# Learned estimates of DFT results for real and hypothetical materials (not first-principles results)

At the ML-r²SCAN+rVV10 level, P3VO6(MoO4)4 in P1 shows a shear modulus of 37.1 GPa. At the ML-r²SCAN level, a neutral vacancy on the nitrogen sublattice (V_N) in BaZn2Al2N4 in P4/m (N-rich) shows a formation energy of 3.66 eV. At the ML-r²SCAN+rVV10 level, C15H14Nb2O4 in C2/c shows a formation energy of -0.35 eV/atom. According to ML-HSE06 with spin–orbit coupling, an In0.1875Al0.8125As/Zn0.3125Cd0.6875S0.75Te0.25 heterostructure on a (001) GaAs substrate (remark: this method failed a lab check) has an electron barrier from the first layer into the second of -0.66 eV.